# A fitted model's guesses for possibly hypothetical materials (not calculations)

Task: estimate the ML-HSE result for substitutional Sr on the Rb site in RbKZn<sub>2</sub>As<sub>2</sub> in P-3m1 (remark: further charges may be stable).
Answer: transition level above valence band (0/-1) 1.4 eV

Q: What does ML-r²SCAN with HSE06 band edges give for interstitial O in Co<sub>3</sub>ScO<sub>6</sub> in P-1 (remark: further charges may be stable)?
A: The transition level above valence band (0/-1) is 2.1 eV.

Task: estimate the ML-DD-RSH-CAM result for the point defect F_O in AgSnO5As in C2/c (remark: further charges may be stable).
Answer: transition level above valence band (0/-1) 3.5 eV

Task: estimate the ML-r²SCAN with HSE06 band edges result for an Ag-on-Ge antisite in Ag<sub>2</sub>GeS<sub>3</sub> in Cc (remark: further charges may be stable).
Answer: transition level above valence band (0/-1) 0.7 eV

Task: estimate the ML-DD-RSH-CAM result for substitutional C on the Sb site in lithium hexafluoroantimonate(V) (LiSbF<sub>6</sub>) in R-3 (remark: further charges may be stable).
Answer: transition level above valence band (0/-1) 6.4 eV

Task: estimate the ML-HSE result for substitutional Mg on the Ga site in InGa<sub>7</sub>As<sub>8</sub> in F-43m (remark: further charges may be stable).
Answer: transition level above valence band (0/-1) 0.0 eV

Q: What does ML-HSE give for the Al vacancy in Ag<sub>2</sub>AlBS<sub>4</sub> in I-4 (remark: further charges may be stable)?
A: The transition level above valence band (0/-1) is 0.9 eV.

Q: What does ML-r²SCAN+rVV10 with HSE06 band edges give for S vacancy in In7Ga3Se10S in P1 (remark: further charges may be stable)?
A: The transition level above valence band (0/-1) is 1.5 eV.

Q: What does ML-HSE give for substitutional S on the Sb site in InGa<sub>2</sub>Sb<sub>3</sub> in Cc (remark: further charges may be stable)?
A: The transition level above valence band (0/-1) is 0.8 eV.

Q: What does ML-HSE give for substitutional Rh on the O site in monoclinic barium magnesium disilicate (remark: further charges may be stable)?
A: The transition level above valence band (0/-1) is 3.7 eV.

Q: What does ML-HSE give for the K vacancy in K<sub>3</sub>Al<sub>3</sub>Te<sub>3</sub>SeS<sub>2</sub> in Cm (remark: further charges may be stable)?
A: The transition level above valence band (0/-1) is 0.5 eV.

Task: estimate the ML-HSE result for substitutional Li on the Zn site in Bi<sub>6</sub>ZnO<sub>7</sub>(PO<sub>4</sub>)<sub>2</sub> in C2 (remark: further charges may be stable).
Answer: transition level above valence band (0/-1) 0.5 eV

Task: estimate the ML-r²SCAN with HSE06 band edges result for P on Al's site in CaAlF5 in C2/c (remark: further charges may be stable).
Answer: transition level above valence band (0/-1) 7.9 eV

Task: estimate the ML-r²SCAN+rVV10 with HSE06 band edges result for substitutional Fe on the Zn site in CdZn<sub>4</sub>Te<sub>4</sub>Se in Imm2 (remark: further charges may be stable).
Answer: transition level above valence band (0/-1) 1.7 eV

Q: What does ML-HSE give for substitutional In on the Ge site in Ge<sub>5</sub>Si<sub>11</sub> in P1 (remark: further charges may be stable)?
A: The transition level above valence band (0/-1) is 0.0 eV.

Task: estimate the ML-r²SCAN with HSE06 band edges result for a S-on-Cu antisite in BaSrCu<sub>2</sub>S<sub>3</sub> in Pnma (remark: further charges may be stable).
Answer: transition level above valence band (0/-1) 0.6 eV